molybdenum monocarbide (MoC) (#187), C vacancy migration, path: the easiest; ML-r2SCAN on a learned potential's paths; activation energy for migration 3.31 eV